Predictions of a model fitted to DFT for known or invented materials (not calculations).

## 1L-ZrNCl supported on Ta(111)
ML-r2SCAN+rVV10 results
Wad (unrelaxed): 0.99 J m-2

## 1L-WSi2N4 supported on HfN(100)
ML-r2SCAN+rVV10 results
Wad (unrelaxed): 0.70 J m-2

## 1L-MoSSe (S side down) supported on NbS2
ML-r2SCAN+rVV10 results
Wad (unrelaxed): 0.34 J m-2

## 1L-SnSe supported on Au(111)
ML-r2SCAN+rVV10 results
Wad (unrelaxed): 0.89 J m-2

## 1L-PtS2 supported on NiSi2(111)
ML-r2SCAN+rVV10 results
Wad (unrelaxed): 0.73 J m-2

## monolayer PtS2 on RuO2(110)
ML-r2SCAN+rVV10 results
Wad (unrelaxed): 0.42 J m-2

## monolayer ZrNCl on Co(0001)
ML-r2SCAN+rVV10 results
Wad (unrelaxed): 0.34 J m-2

## 1L-α-In2Se3 (octahedral In down) supported on Zn(0001)
ML-r2SCAN+rVV10 results
Wad (unrelaxed): 0.53 J m-2